Estimates from a network trained on simulations for known or invented materials (not first-principles results):

compound; space group; method; electronic permittivity
NaS2Sc; Cmc21; ML-r2SCAN and HSE06; 5.2
AgNa2O2Rb; Pnnm; ML-DFT (r2SCAN); 3.3